ML estimates for possibly hypothetical materials (not simulated directly)

[ML-DFT (r2SCAN)] Ti4Si (space group Fmmm), Si and Ti on each other's sites, charge: 0: close anti-site pair energy = 1.11 eV
[ML-r2SCAN+U] Cr3(PO4)2 (chromium(II) phosphate) (space group P21/c), neutral vacancy on the O sublattice, at the O-rich extreme: E_form = 4.63 eV
[ML-r2SCAN+rVV10] Ni2Si(210) (Co2Si structure)–Ir(001) interface (remark: this method failed a lab check): work of separation W_sep = 4.95 J m-2
[ML-r2SCAN+rVV10] Ta19.4Al8.9W2.5O69.2 glass (remark: a learned potential made the glass): density ρ = 6.42 g/cm3
[ML-r2SCAN+rVV10 with HSE06 band edges] hexagonal CdSe(10-10)/AgCd2GaS4(010) junction: VBO (CdSe relative to AgCd2GaS4) = 0.27 eV
[ML-DFT-PBEsol] Sc2Ti3Se5S2 (space group P-31m): shear modulus μ = 46.1 GPa
[ML-DFT (r2SCAN)] Si–Y–O–N glass (27 at.% Si, 12.1 at.% Y, 38.4 at.% O and 22.5 at.% N) (remark: a learned potential made the glass): predicted gap with tail states = 3.56 eV
[ML-RPBE] MnSn4 (space group I4/mmm), (001) surface: H adsorption energy (RPBE) = 0.38 eV
[ML-DFT (r2SCAN)] Pd5In (space group C2/m): ΔEf = -0.33 eV per atom
[ML-r2SCAN+rVV10 with HSE06 band edges] monolayer ZrNCl in contact with MoSi2(110) (remark: this method failed a lab check): ΦBn = 0.11 eV
[ML-r2SCAN+rVV10] SiC0.695 glass (ρ = 2.430 g/cm³) (remark: a learned potential made the glass): formation energy = 0.30 eV per atom
[ML-r2SCAN+U] Be2Te3S8 (space group C2/c), (110) slab: IP = 5.95 eV